{"compound": "LaCeScB4PdO12", "space_group": "R-3", "system": "at 300 K", "method": "ML-r2SCAN", "four phonon percent of heat carrying phonons scattering": 10.0}
{"compound": "MgCoSn₂O₆", "space_group": "P1̄", "system": "at 300 K", "method": "ML-r²SCAN+U", "four phonon percent of heat carrying phonons scattering": 3.98}
{"compound": "Ba₂Sr₂HfSiO₈", "space_group": "P2₁", "system": "at 300 K", "method": "ML-r2SCAN", "four phonon percent of heat carrying phonons scattering": 17.2}
{"compound": "Mg₂O₃", "space_group": "R3̄", "system": "at 300 K", "method": "ML-r²SCAN+rVV10", "four phonon percent of heat carrying phonons scattering": 3.96}
{"compound": "Be₂GeSe₄", "space_group": "I4̄", "system": "at 300 K", "method": "ML-r²SCAN+rVV10", "four phonon percent of heat carrying phonons scattering": 4.82}
{"compound": "Mg5Te4Se", "space_group": "P3m1", "system": "at 300 K", "method": "ML-r²SCAN+rVV10", "four phonon percent of heat carrying phonons scattering": 17.9}
{"compound": "Ni₂ScNbO₆", "space_group": "R3", "system": "at 300 K", "method": "ML-r²SCAN+U", "four phonon percent of heat carrying phonons scattering": 3.58}
{"compound": "cesium hexachloropalladate(IV)", "space_group": "Fm3̄m", "system": "at 300 K", "method": "ML-r²SCAN+rVV10", "four phonon percent of heat carrying phonons scattering": 13.9}
{"compound": "PH₇ClF₃", "space_group": "P1", "system": "at 300 K", "method": "ML-r2SCAN", "four phonon percent of heat carrying phonons scattering": 29.4}
{"compound": "Rb₂Mn₃S₄", "space_group": "Ibam", "system": "at 300 K", "method": "ML-r2SCAN", "four phonon percent of heat carrying phonons scattering": 13.3}
{"compound": "zinc selenite", "space_group": "Pbca", "system": "at 300 K", "method": "ML-r2SCAN", "four phonon percent of heat carrying phonons scattering": 11.1}
{"compound": "Tl₂PbO₃", "space_group": "Cmc2₁", "system": "at 300 K", "method": "ML-r2SCAN", "four phonon percent of heat carrying phonons scattering": 14.4}